Surrogate-model predictions

ML-estimated r²SCAN+rVV10 predicts that Fd-3m LaPt2(100) on R-3m CaGa2As2(10-14) (remark: this method failed a lab check: work of separation) has a W_sep of 1.64 J/m². ML-estimated r²SCAN+rVV10 predicts that tetragonal Zr₉S₂(001) deposited on hexagonal Pd₂Ge(101̄0) has a W_sep of 4.04 J/m².